Machine-learning estimates, not calculations

zinc-blende InP in F-43m, complex of Sb at an In site and a Sn_In substitution / ML-predicted HSE06 / association energy for Sb_In(+1) + Sn_In(+1) + e⁻ → Sb_In–Sn_In(+1): -0.13 eV
β-Si3N4 in P63/m, Al_Si-Zr_Si pair / ML-HSE06 (remark: shallow levels aren't counted) / position of the -2/-3 level above the VBM: 5.49 eV
In2O3, P_In + V_In complex carrying total charge -3, bixbyite / ML-predicted r2SCAN / migration enthalpy: 2.53 eV
sinoite (Si2N2O), complex of Sn substituting for Si and W on the Si sublattice at nearest-neighbour separation / surrogate HSE06 (remark: shallow levels aren't counted) / +2/+1 thermodynamic level (from VBM): 2.17 eV